Estimates for ideal, clean interfaces

With ML-predicted r²SCAN+rVV10, we obtain for P42/n Zr3Si (100) with a P63mc MoN (10-10) overlayer a work of separation of 4.04 J/m².
With ML-predicted r²SCAN+rVV10, we obtain for P63/mmc Ru (10-11) with a P6/mmm NbB2 (11-20) overlayer a work of separation of 4.96 J/m².